CoNi2Ba6O12 (C2/m) by ML-r²SCAN+U => predicted band gap 0.28 eV